Rough figures, taken from calculations and perturbed at random

formula  symmetry  system  theory  remark  result
monoclinic ZrO2  P21/c  vacancy of Zr next to interstitial H  approximate HSE  the host may rearrange around v_Zr–H_i(-5); v_Zr–H_i(-5) may not be converged; at or just beyond a band edge in HSE06  (3−/5−) thermodynamic transition level above the valence band edge 4.98 eV
monoclinic hafnia  -  Sc–vacancy defect pair (Sc_Hf–V_O)  approximate HSE  -  (2+/1+) thermodynamic transition level above the valence band edge 0.5 eV
gallium nitride  -  Li–Mg defect pair (Li_Ga–Mg_Ga)  approximate HSE  -  (1−/2−) thermodynamic transition level above the valence band edge 0.83 eV
4H-silicon carbide  P6_3mc, hexagonal  diffusion of interstitial Mo, net charge 0  approximate r²SCAN  The lowest form's or the saddle's largest moves, in the smaller cell and then in HSE06, add up to over 0.8 Å, so HSE06's value is less sure; If the spin changes on the way, to 2 unpaired electrons, the barrier in r2SCAN could be as low as 3.34 eV  migration energy for two-dimensional diffusion in the (0 0 1) plane 3.55 eV
rutile titanium dioxide  P4_2/mnm, tetragonal  diffusion of interstitial vanadium, net charge +5  approximate HSE  In r2SCAN a form with the displaced host atom further from the guest, or the host further rearranged, lies up to 0.3 eV below the lowest compact form  [0 0 1] migration barrier 0.36 eV
aluminum nitride  -  B–Ge defect pair (B_Al–Ge_Al)  approximate HSE  -  (1+/1−) thermodynamic transition level below the conduction band edge 1.33 eV
θ-aluminum oxide  C2/m, monoclinic  V_O-mediated N_O diffusion, singly negative  approximate HSE  At the highest saddle the closed shell isn't the lowest electronic state  [0 1 0] migration barrier 4.99 eV
hafnon (hafnium silicate)  -  Si–Ti defect pair (Si_Hf–Ti_Hf)  approximate HSE  Si_Hf–Ti_Hf(-4) may not be converged  (3−/4−) thermodynamic transition level above the valence band edge 7.28 eV
bixbyite indium(III) oxide  -  F–Zr defect pair (F_O–Zr_In)  approximate HSE  -  association energy (neutral defects, energy released on pairing) 0.09 eV
diamond cubic Si  Fd-3m  Ge on Si's site next to In on Si's site  approximate HSE  Ge_Si–In_Si(+1) may not be converged; Ge_Si–In_Si(0) may not be converged; at or just beyond a band edge in HSE06  (1+/0) thermodynamic transition level above the valence band edge 0.18 eV
α-quartz silica  -  Hf–N defect pair (Hf_Si–N_O)  approximate HSE  Hf_Si–N_O(+3) may not be converged  association energy ((Hf_Si-N_O)[3+] from Hf_Si[0] + N_O[1+] + 2 h⁺, energy released on pairing) 2.17 eV
HZO  Pc, monoclinic  Mg–Ta defect pair (Mg_Hf–Ta_Hf), ordered alloy phase  approximate HSE  the host may rearrange around Mg_Hf–Ta_Hf(+1); the host may rearrange around Mg_Hf(0)  association energy ((Mg_Hf-Ta_Hf)[1+] from Mg_Hf[0] + Ta_Hf[1+], energy released on pairing) 0.26 eV